Values estimated by a neural network for materials that may not exist (not first-principles results).

Calculations on Ca5Ag4Ge in P4/mmm with ML-r2SCAN meta-GGA yield a predicted band gap of 0.00 eV. Calculations on LaYMgSe4 in Pnma with ML-r2SCAN+rVV10 yield a hole mass of 0.84 m_e. With ML-r2SCAN meta-GGA, we obtain for a PtGa2 contact to AlGaSb2(001) an interface energy of 0.58 J/m². Calculations on Sc3Bi9Te4I28 in P3m1 with ML-r2SCAN+rVV10 yield an electron effective mass of 1.12 m_e.